ZnGeAsP (Cc, No. 9)
functional: ML-DFT-r2SCAN
predicted direct-gap volume deformation potential a_V: -4.96 eV

CaLa2O4 (Pnma)
functional: ML-DFT-r2SCAN
predicted direct-gap volume deformation potential a_V: 2.40 eV

NaLiAu₂O₄ (Fmmm, No. 69)
functional: ML-r²SCAN+U
predicted direct-gap volume deformation potential a_V: 0.17 eV

AlSi₄Se₄NF₂₆ (P1̄, No. 2)
functional: ML-r²SCAN+rVV10
predicted direct-gap volume deformation potential a_V: -0.16 eV

Sr2LaInO5 (Cmc21)
functional: ML-r²SCAN+rVV10
predicted direct-gap volume deformation potential a_V: -1.73 eV

BiHAs₄O₁₂ (P1̄, No. 2)
functional: ML-DFT-r2SCAN
predicted direct-gap volume deformation potential a_V: -2.17 eV

Se₁₀H₁₄Cl₂MnN₂O₂ (P1̄, No. 2)
functional: ML-r²SCAN+rVV10
predicted direct-gap volume deformation potential a_V: 1.22 eV

HXeF6 (P21/c)
functional: ML-r²SCAN+U+rVV10
predicted direct-gap volume deformation potential a_V: 0.67 eV

C₆H₈N₆ (I4̄, No. 82)
functional: ML-r²SCAN+rVV10
predicted direct-gap volume deformation potential a_V: 0.69 eV

LiGa(CN2)2 (Pbcn)
functional: ML-DFT-r2SCAN
predicted direct-gap volume deformation potential a_V: -0.49 eV

Ra₃SeO₆ (P2₁, No. 4)
functional: ML-DFT-r2SCAN
predicted direct-gap volume deformation potential a_V: -4.94 eV

SiV₄O₁₂ (C2, No. 5)
functional: ML-r²SCAN+U
predicted direct-gap volume deformation potential a_V: 0.17 eV